# A fitted model's guesses for possibly hypothetical materials (not calculations)

We ran ML-r²SCAN on lanthanum rhodium hydride (La₄RhH₁₂) [Im3̄m] and found that its formation energy is -0.6 eV/atom.

We ran ML-r²SCAN on the Zr-Ti-V-Mn compound ZrTiVMn₃ [P6₃mc] and found that its formation energy is -0.1 eV/atom.